Crystal & Space group & Theory & Result \\
\hline
KNa₁₀Al₁₁O₂₂ & Cm & ML-HSE & ε∞ 2.40 \\
Fe₂Y₃O₈ & Cmc2₁ & ML-r²SCAN+U & mh 5.5 mₑ \\